Calculated results with some random noise added

approximate HSE06 hybrid DFT predicts that a pair made of the oxygen interstitial and substitutional silicon in Ge has a pair binding energy (neutral defects, energy cost of separating the pair) of 1.02 eV.

approximate HSE06 hybrid DFT gives a pair made of a calcium-for-gallium substitution and a carbon-for-nitrogen substitution in GaN (remark: C_N–Ca_Ga(+4) may not be converged) a transition level ε(+4/+2) measured from the VBM of 0.61 eV.

approximate HSE06 hybrid DFT gives a pair made of antisite silicon on the carbon sublattice and a gallium-for-silicon substitution in 4H-SiC (remark: Ga_Si–Si_C(+5) can rearrange into a lower defect; Ga_Si–Si_C(+5) may not be converged; Ga_Si–Si_C(+1) can rearrange into a lower defect; Ga_Si–Si_C can rearrange into a lower defect) a transition level ε(+5/+1) measured from the VBM of 0.15 eV.

approximate HSE06 hybrid DFT gives a pair made of a titanium-for-aluminum substitution and a germanium-for-aluminum substitution in alpha-Al2O3 (R-3c) a transition level ε(+1/-1) measured down from the CBM of 2.26 eV.

approximate HSE06 hybrid DFT predicts that a pair made of a sulfur-for-oxygen substitution and a lanthanum-for-hafnium substitution in monoclinic HfO2 (remark: a level of La_Hf–S_O may be missing) has a pair binding energy (n-type limit, EF = Ec, energy cost of separating the pair) of 0.26 eV.

approximate HSE06 hybrid DFT predicts that a pair made of a monovacancy and substitutional silicon in diamond (C) has a pair binding energy (Si_C⁰ + V_C⁻¹ -> (Si_C-V_C)⁻¹, energy cost of separating the pair) of 5.89 eV.

approximate HSE06 hybrid DFT predicts that C on N's site next to Li on Al's site in wurtzite AlN (P63mc) (remark: C_N–Li_Al can rearrange into a lower defect) has a transition level ε(-1/-2) measured from the VBM of 2.33 eV.

approximate HSE06 hybrid DFT predicts that B on Si's site next to a vacancy of O in HfSiO4 (I41/amd) (remark: B_Si–v_O(-4) has rearranged away from the named sites; some electrons of B_Si–v_O(-4) may be the host's own; B_Si–v_O(-4) may not be converged; some electrons of v_O(-3) may be the host's own) has a pair binding energy (B_Si⁻¹ + V_O⁻³ -> (B_Si-V_O)⁻⁴, energy cost of separating the pair) of -1.44 eV.

approximate HSE06 hybrid DFT gives a pair made of the hydrogen interstitial and a germanium-for-silicon substitution in beta-Si3N4 (remark: some electrons of Ge_Si–H_i(-3) may be the host's own) a transition level ε(-1/-3) measured down from the CBM of 0.17 eV.

approximate r2SCAN meta-GGA gives diffusion of the C_N-V_N complex in ZrN (Fm-3m) (rock-salt) a migration barrier in all three dimensions of 4.45 eV.

approximate HSE06 hybrid DFT gives a pair made of antisite nitrogen on the boron sublattice and an aluminum-for-boron substitution in h-BN (P63/mmc) (remark: some electrons of Al_B–N_B(-2) may be the host's own; the host may rearrange around Al_B–N_B(-2)) a transition level ε(0/-2) measured from the VBM of 5.18 eV.

approximate HSE06 hybrid DFT predicts that a pair made of substitutional tin and substitutional platinum in Si has a pair binding energy (neutral defects, energy cost of separating the pair) of 0.44 eV.